compound & space group & functional & formation energy E_f calculated with spin–orbit coupling (SOC) [eV/atom] \\
\hline
In2Sr3O6 & Pbam & ML-r²SCAN & -2.45 \\
Ba4Pd3Au & No. 25 & ML-r²SCAN & -0.61 \\
CaPtV & No. 187 & ML-r²SCAN+rVV10 & -0.61 \\
Ti9Ag6IrPt & No. 216 & ML-r²SCAN & -0.20 \\